Approximate values from a learned model for possibly hypothetical materials (not simulated directly):

When tetragonal Sr₄AsS₂Cl (space group I4/mmm) is calculated with ML-r2SCAN+rVV10 shifted to the HSE06 gap, the refractive index nc at 589 nm is 2.47.

We ran ML-r2SCAN shifted to the HSE06 gap on hexagonal K₃SrBi₃O₈ (space group P6₃/mmc) and found that its refractive index nc at 589 nm is 2.04.

We ran ML-r2SCAN shifted to the HSE06 gap on ThAgPO (space group R-3m) and found that its refractive index nc at 589 nm is 3.69.

We ran ML-r2SCAN+U shifted to the HSE06 gap on FrVO(PO4) (space group P212121) and found that its refractive index nc at 589 nm is 1.69.